| Compound | Symmetry | Method | Remark | Predicted band gap [eV] |
|---|---|---|---|---|
| Ca6 Ga1 S9 Te3 Tl3 | #127 | ML-HSE06 | - | 1.4 |
| Dy2 Hf1 S5 | #62 | ML-HSE06 | 4f levels left out | 2.0 |
| Bi1 Cl4 O7 Te1 Tl3 | #61 | ML-HSE06 | - | 3.3 |
| Ge1 O4 Sn2 | #166 | ML-HSE06 | - | 2.4 |
| B28 Mg1 V2 | #1 | ML-HSE06 | - | 0.8 |
| Ag2 Cl2 F2 O5 | #144 | ML-HSE06 | - | 4.2 |
| NaCuHgZnBr6 | C2 | ML-DD-r2SCANH with spin-orbit coupling | - | 3.0 |
| Cu(HSO<sub>3</sub>)<sub>2</sub>·2H<sub>2</sub>O | #14 | ML-HSE06 | - | 4.3 |